# Learned estimates of DFT results for materials that may not exist (not calculations)

With ML-HSE06+SOC, we obtain for the InAs1−xPx (x = 0.3125)/AlAs interface, strained to InP (001) (remark: this method failed a lab check) a valence band step from AlAs to InAs0.6875P0.3125 of 0.4 eV. Calculations on YIr(110) surface (#221) with ML-r2SCAN yield an energy of adsorption of H2O (r²SCAN meta-GGA) of -0.9 eV. Calculations on Ba16Sr8Al2Si4Pt3 (#139) with ML-r2SCAN yield a ΔEf of -0.4 eV atom⁻¹. With ML-HSE06+SOC, we obtain for the GaSb1−xPx (x = 0.625)/Al0.4375Ga0.5625As0.9375Sb0.0625 interface, strained to GaSb (001) (remark: this method failed a lab check) a valence band step from Al0.4375Ga0.5625As0.9375Sb0.0625 to GaSb0.375P0.625 of 0.2 eV. Calculations on LaCrSnS5 (#55) with ML-r²SCAN+U yield an electron effective mass m* of 0.5 m_e. With ML-HSE06, we obtain for the point defect Al(Zn) in Zn3Mo2O9 (#11) (remark: further charges may be stable) a (+1/0) charge transition level above the VBM of 3.5 eV. Calculations on the RhTe2–MoSSe monolayer (Se side down) interface with ML-r²SCAN+rVV10 yield a work per unit area to rigidly separate the interface of 0.3 J m-2. Calculations on Na6CaI8 (#225) with ML-r²SCAN+rVV10 yield an effective mass of holes of 1.8 m_e. Calculations on Pd3SnSb (C2/m) with ML-HSE06 yield an estimated band gap of 0.0 eV. With ML-r2SCAN, we obtain for Rb2Si2O5 (P-1) a ΔEf of -2.7 eV atom⁻¹. Calculations on Hf6TiBe2 (C2/m) with ML-r2SCAN (remark: without LO-TO splitting) yield a top zone-centre optical mode of 435 cm⁻¹. Calculations on NbNiRhCu (#119) with ML-HSE06 yield an estimated band gap of 0.0 eV.